Estimated by a model fitted to DFT

Hf0.5Zr0.5O2 in hafnia's polar orthorhombic form, with Hf and Zr in alternate (001) planes, nearest-neighbor pair of a Li atom at an interstitial site and a Re atom occupying a Hf site by ML-estimated HSE06 (remark: shallow levels aren't counted) → CBM-referenced depth of ε(+2/+1) 1.99 eV
β-Si3N4, K replacing a Si atom paired with Si substituting for N by surrogate HSE06 (remark: shallow levels aren't counted) → transition level below conduction band (+1/0) 3.71 eV
monoclinic ZrO2 (P21/c), barium at a zirconium site next to titanium substituting for zirconium by ML-HSE06 (remark: shallow levels aren't counted) → transition level below conduction band (0/-2) 3.46 eV
monoclinic HfO2 (P21/c), nearest-neighbor pair of phosphorus replacing an oxygen atom and substitutional niobium on the hafnium sublattice by ML-estimated HSE06 (remark: shallow levels aren't counted) → ε(0/-1) measured down from the conduction band edge 1.51 eV
wurtzite AlN (P63mc), Cd_Al-Lu_Al complex by estimated HSE06 (remark: shallow levels aren't counted) → +1/0 level below the conduction band minimum 5.36 eV
4H-SiC (P63mc), Al on C's site next to Mg on Si's site by ML-HSE06 (remark: shallow levels aren't counted) → depth of the +3/+2 level below the CBM 3.05 eV